A fitted model's guesses for real and hypothetical materials (not first-principles results)

| crystal | method | remark | dielectric constant κ (static) |
|---|---|---|---|
| glassy (SiO2)0.597(Al2O3)0.156(B2O3)0.143(TiO2)0.104 | ML-r2SCAN meta-GGA | a learned potential made the glass | 4.95 |